Learned estimates of DFT results for known or invented materials (not calculations):

Zn2NBr [Pna2_1]
functional: ML-DFT (r2SCAN)
average electron effective mass: 0.250 m_e

LiSbP2O7 [C2]
functional: ML-DFT (r2SCAN)
average electron effective mass: 1.63 m_e

BaTeSn [P3m1]
functional: ML-DFT (r2SCAN)
average electron effective mass: 0.33 m_e

Zn3SiAs2S2 [P-4m2]
functional: ML-DFT (r2SCAN)
average electron effective mass: 0.208 m_e

HfGeBr6 [R3]
functional: ML-DFT (r2SCAN)
average electron effective mass: 3.1 m_e

RbBaSbTe4 [Pnma]
functional: ML-r2SCAN+rVV10
average electron effective mass: 0.41 m_e

PbSeO [Pmn2_1]
functional: ML-r2SCAN+rVV10
average electron effective mass: 0.39 m_e

ScCeAc2Cs4S8 [P-1]
functional: ML-r2SCAN+rVV10
average electron effective mass: 1.75 m_e

BiBa4AsBr2 [P2/m]
functional: ML-r2SCAN+rVV10
average electron effective mass: 0.42 m_e

Ra4ThMo2O12 [R-3m]
functional: ML-DFT (r2SCAN)
average electron effective mass: 2.03 m_e

C8H6AgN3 [P2_1/c]
functional: ML-r2SCAN+rVV10
average electron effective mass: 3.2 m_e

AgZnAlO3 [Cm], carriers: electrons
functional: ML-HSE06 with spin-orbit coupling where it matters, over all directions
average electron effective mass: 0.38 m_e

ScInB2O6 [P21/c]
functional: ML-DFT (r2SCAN)
average electron effective mass: 1.09 m_e

HgTl2F4 [Cmmm]
functional: ML-DFT (r2SCAN)
average electron effective mass: 0.63 m_e

BaAg2SiTe2S2 [C2]
functional: ML-r2SCAN+rVV10
average electron effective mass: 0.34 m_e

K2CaTe2O6 [R-3m]
functional: ML-DFT (r2SCAN)
average electron effective mass: 1.88 m_e

CrBeLa3S7 [C2/m]
functional: ML-DFT (r2SCAN)
average electron effective mass: 2.22 m_e

C16H20N2O6 [I-42m]
functional: ML-r2SCAN+rVV10
average electron effective mass: 6.2 m_e

UAcK2Te4 [P2/m]
functional: ML-r2SCAN+rVV10
average electron effective mass: 0.51 m_e

ScInMoO6 [Pbcn]
functional: ML-DFT (r2SCAN)
average electron effective mass: 1.70 m_e

Mo3TaLi12P8S8O24 [Cm]
functional: ML-r2SCAN+U
average electron effective mass: 12.1 m_e

WAg2Te4 [I-42m]
functional: ML-DFT (r2SCAN)
average electron effective mass: 1.09 m_e

CoMg3Cl8 [P2_1/c]
functional: ML-r2SCAN+U+rVV10
average electron effective mass: 45 m_e

Sn14H13O5P [P-1]
functional: ML-r2SCAN+rVV10
average electron effective mass: 0.61 m_e

Rb2AgAuI6 [I4/mmm]
functional: ML-r2SCAN+rVV10
average electron effective mass: 0.223 m_e

OsPr6Br10 [P31m]
functional: ML-r2SCAN+rVV10
average electron effective mass: 5.4 m_e

Li5LaThN4 [P312]
functional: ML-DFT (r2SCAN)
average electron effective mass: 0.92 m_e

ZrRh2CoO6 [P6_3]
functional: ML-r2SCAN+U
average electron effective mass: 2.48 m_e

Ga2P2Se6 [P1]
functional: ML-r2SCAN+rVV10
average electron effective mass: 0.51 m_e

Nb3O7F [Cmmm]
functional: ML-DFT (r2SCAN)
average electron effective mass: 0.58 m_e

Nd2CdO2Se2 [P42/nmc]
functional: ML-r2SCAN+rVV10
average electron effective mass: 0.31 m_e

Cs4Ag2Rh3I10Cl5 [Cmcm]
functional: ML-DFT (r2SCAN)
average electron effective mass: 0.94 m_e